Ga5 Hf1 Rh6 in Cmmm was studied in ML-r²SCAN, where its plasma frequency equals 3.98 eV.
PdBi2/ZnO(10-10) was studied in ML-r²SCAN, where its interface energy equals 1.04 J/m².
Co1 O2 Zn1(11-20) surface in P3m1 was studied in ML-r²SCAN, where its surface energy equals 1.15 J/m².
Within ML-r²SCAN, amorphous SiO2-Al2O3-Y2O3 (molar ratio 88.9:6.7:4.4) (remark: a learned potential made the glass) is found to have a formation energy of -3.00 eV/atom.
a-Cu7Ta83Zr10 was studied in ML-r²SCAN (remark: a learned potential made the glass), where its formation energy equals 0.19 eV/atom.
Within ML-r²SCAN with hybrid band edges, the interface between amorphous Zr0.9As0.1O2.05 and Ge (remark: a learned potential made the glass; this method failed a lab check) is found to have an electron barrier of 2.11 eV.
As incorporated on the Sn sublattice in Sn1 Sr2 in Pnma was studied in ML-r²SCAN with HSE06 band edges (remark: further charges may be stable), where its transition level above valence band (+1/0) equals 0.55 eV.
Within ML-r²SCAN on a learned potential's paths, P migration by the vacancy mechanism in Cs5SnAs2P in Pnma (path: the easiest) is found to have a migration barrier of 1.16 eV.
Within ML-r²SCAN with HSE06 band edges, C incorporated on the O sublattice in strontium tungstate (SrWO4) in P4/nbm (in the growth that favours it most) (remark: further charges may be stable) is found to have a formation energy with Fermi level in mid gap of 3.52 eV.
Ca3 Se4 Sn1 in P4/mmm was studied in ML-HSE, where its predicted band gap equals 0.80 eV.
BiCo(PO4)2 in P-3m1 was studied in ML-HSE, where its electronic permittivity equals 4.18.
Ga9 Ni4 Pd3 Zr8 in P2/m was studied in ML-r²SCAN, where its plasma frequency equals 2.51 eV.
A dilute Ga solute in W in Im-3m was studied in ML-r²SCAN, where its heat of solution from its element equals 0.75 eV.
Within ML-r²SCAN+rVV10 with HSE06 band edges, MgO(100) (Fm-3m) on a Ge3N4(10-10) (P31c) substrate is found to have a valence offset (film less substrate) of -1.42 eV.
A dilute Ga solute in Ir in P63/mmc was studied in ML-r²SCAN, where its heat of solution from its element equals -0.45 eV.
Within ML-r²SCAN+U on a learned potential's paths, interstitial Ho diffusion in Ho2 O7 Tc2 in Fd-3m (ion charge: 3, path: the easiest) is found to have a migration barrier of 2.12 eV.